Keep in mind that the ML-estimated coefficient of linear thermal expansion of Sr3Ta2Ga2Si2O15 is 6.3 10⁻⁶/K. Hi all, just a reminder that the ML-estimated thermal expansion coefficient α of NiF3 is 12 ppm/K.